{"formula": "Fm-3m PaAs(100) on I-42d CaGeN2(100)", "xc": "ML-r²SCAN+rVV10 with HSE06 band edges", "remark": "this method failed a lab check", "electron barrier [eV]": 1.80}
{"formula": "Ti2Rh3Al intermetallic", "sg": "P-3m1, No. 164", "xc": "ML-DFT (r2SCAN)", "plasma frequency [eV]": 2.79}
{"formula": "amorphous GeSbTeSe (atomic ratio Ge:Sb:Te:Se = 27:22:21:30)", "xc": "ML-r²SCAN+rVV10", "remark": "a learned potential made the glass", "Young's modulus [GPa]": 24.4}
{"formula": "amorphous Mg41Nb37Hf16Zr6 oxide", "xc": "ML-DFT (r2SCAN)", "remark": "a learned potential made the glass", "static dielectric constant": 18.4}
{"formula": "TiC (001)/Pd (111) interface", "xc": "ML-r²SCAN+rVV10", "remark": "this method failed a lab check", "work of separation [J/m²]": 3.21}
{"formula": "LiSrBS3", "sg": "P21/c, No. 14", "case": "(10-1)-oriented surface", "xc": "ML-DFT (r2SCAN)", "ionization potential [eV]": 5.22}
{"formula": "Na2PdF4 (sodium palladium fluoride)", "sg": "P21/c, No. 14", "case": "300 K", "xc": "ML-DFT (r2SCAN)", "isotopically pure lattice thermal conductivity [W/(m K)]": 2.14}
{"formula": "amorphous B–Al–Si–O (15.5 at.% B, 11.3 at.% Al, 11 at.% Si and 62.2 at.% O)", "xc": "ML-r²SCAN with HSE06's shift", "remark": "a learned potential made the glass; this method failed a lab check", "predicted Tauc gap [eV]": 7.07}
{"formula": "Be13Ge4B2N16", "sg": "Pnnm, No. 58", "xc": "ML-DFT (r2SCAN)", "hole mass [m_e]": 1.28}
{"formula": "amorphous Si39Hf38Zr23 oxide", "xc": "ML-r²SCAN+rVV10", "remark": "a learned potential made the glass", "Young's modulus [GPa]": 101}
{"formula": "amorphous Si0.8Al0.2N1.27 on GaN", "xc": "ML-r²SCAN with hybrid band edges", "remark": "a learned potential made the glass; this method failed a lab check", "electron barrier [eV]": 1.87}
{"formula": "Ca3Cu7Al2 intermetallic", "sg": "R-3m, No. 166", "case": "Al/Ca site exchange, charge: 0", "xc": "ML-DFT (r2SCAN)", "energy to exchange two nearby atoms [eV]": 1.44}
{"formula": "amorphous BN (atomic ratio B:N = 68:32, mass density 3.434 g cm⁻³)", "xc": "ML-r²SCAN+rVV10", "remark": "a learned potential made the glass", "formation energy [eV/atom]": -0.31}
{"formula": "tetragonal BaTe2 (112)/cubic IrP3 (100)", "xc": "ML-r²SCAN+rVV10 with HSE06 band edges", "valence offset (film less substrate) [eV]": -0.73}
{"formula": "tetragonal Cu2CdSnS4 (001)/cubic BeTe (110)", "xc": "ML-r²SCAN+rVV10 with HSE06 band edges", "valence offset (film less substrate) [eV]": 0.42}
{"formula": "amorphous In–B–Al–Hf–O (27.8 at.% In, 5.2 at.% B, 5.2 at.% Al, 1.6 at.% Hf and 60.3 at.% O)", "xc": "ML-DFT (r2SCAN)", "remark": "a learned potential made the glass", "static dielectric constant": 14.2}
{"formula": "a-SiO2/cesium oxide/a-HfO2 heterostructure with an interlayer cation sheet density of 3.6×10¹⁴ cm⁻²", "xc": "ML-DFT (r2SCAN)", "remark": "a learned potential made the glass; this method failed a lab check; the HfO2 is largely crystalline", "threshold shift [V]": -2.185}
{"formula": "Zn2Si3O8", "sg": "Cmc21, No. 36", "xc": "ML-DFT (r2SCAN)", "bulk modulus [GPa]": 115}
{"formula": "Tl2NpPu2S6 (thallium neptunium plutonium sulfide)", "sg": "C2/m, No. 12", "xc": "ML-r²SCAN+rVV10", "mean electron mass [electron masses]": 8.9}
{"formula": "Na2LaZnNiP2O10", "sg": "C2", "xc": "ML-DFT (r2SCAN)", "mean electron mass [electron masses]": 7.8}
{"formula": "Cu (111)/GaS monolayer contact", "xc": "ML-r²SCAN+rVV10", "unrelaxed work of separation [J/m²]": 0.61}
{"formula": "AgScTe3 (silver scandium telluride)", "sg": "P-1, No. 2", "xc": "ML-r²SCAN+rVV10", "energy of formation [eV per atom]": -0.68}
{"formula": "NMg2CH7", "sg": "P63/mmc, No. 194", "xc": "ML-DFT (r2SCAN)", "mean electron mass [electron masses]": 0.60}
{"formula": "film of orthorhombic SrNbO3 (010) on tetragonal BaHfN2 (001)", "xc": "ML-r²SCAN+rVV10 with HSE06 band edges", "remark": "this method failed a lab check", "electron barrier [eV]": 0.05}